Learned estimates of DFT results for real and hypothetical materials (not calculations).

[ML-r²SCAN] Sc5YSi2 (I4/mcm): elastic constant (C11) = 136 GPa
[ML-r²SCAN] Y5Sn4 (Cmce): absorption of a small sphere in water (700 to 1350 nm) = 5.83 μm²/μm³
[ML-HSE06+SOC] junction between In0.125Ga0.875As and CdS0.625Se0.375, strained to GaAs (001): estimated second layer's gap = 1.66 eV
[ML-r²SCAN] Y4In2CuSb (P4_2/mmc): lowest plasmon = 12.9 eV